Estimates from a network trained on simulations for possibly hypothetical materials

[an ML model of a dielectric-dependent hybrid + SOC] Sr0.5Pb0.5SnO3/PbTi0.25Ge0.75O3 heterojunction (substrate: BaTiO3(001)) (remark: this method failed a lab check): VBO (first layer − the second layer) = -0.4 eV
[ML-hybrid DFT (HSE06)] Cu8O2S4Se5Zr2 (Cm): estimated electronic band gap = 0.0 eV